Read every value below as a machine-learned estimate of what the stated method would give, not as a calculation or measurement. Some random noise has been added.

We report the ML-HSE06 pairwise binding energy for the nearest-neighbour pair of Y on the Mo sublattice and a single Be atom replacing Mo in MoS2 (P63/mmc) (remark: all defects neutral) as 0.9 eV.
For the neutral-state binding energy for a pair of adjacent defects in β-Ga2O3 comprising the C interstitial and Pt occupying one Ga site, the ML-HSE06 value is 0.7 eV.
In the ML-HSE06 description of a defect pair in zinc-blende GaAs with the Re_Ga substitutional defect next to interstitial vanadium, the neutral-pair binding energy is 1.32 eV.
The short answer is that the ML-HSE06 binding energy (neutral pair relative to its separate neutral parts, positive if bound) for a single Cd atom replacing B in the first coordination shell of Na occupying one B site in BAs (F-43m) is 0.8 eV.
Q: What is the ML-HSE06 binding energy (separated minus paired, all defects neutral) for a complex of one O atom in an interstitial position and an extra Ag atom between lattice sites at nearest-neighbour separation in GaN (P63mc)? A: about 2.8 eV.
In this work, the neutral-pair binding energy (positive when the pair is more stable than its separate neutral parts) for the Ta interstitial and Bi substituting for Ga side by side in Ga2O3 at the ML-HSE06 level is 1.0 eV.
For θ-Al2O3 containing one Bi atom in place of a host Al atom and Re substituting for Al as nearest neighbours, the neutral-pair binding energy (positive when the pair is more stable than its separate neutral parts) expected from ML-HSE06 is 0.9 eV.
With the ML-HSE06 functional, the neutral complex binding energy for interstitial Cu directly beside a single Al interstitial in Si2N2O works out to 1.8 eV.
In the ML-HSE06 description of the 1NN complex of one Sb atom in place of a host Ti atom with one B atom in place of a host Ti atom in TiO2 (I41/amd), the pair binding energy (energy of the isolated neutral defects minus that of the neutral pair) is 3.68 eV.
The ML-HSE06 result for the pair binding energy (energy of the isolated neutral defects minus that of the neutral pair) of the 1NN complex of a single Zn interstitial with Cl substituting for O in α-Al2O3 is -1.2 eV.
Method: ML-HSE06; property: defect binding energy (pair and separate parts all uncharged, positive means bound); structure: N at a site normally held by P and Zr on the Ga sublattice in adjacent positions in the GaP (F-43m) lattice; value: 1.7 eV.
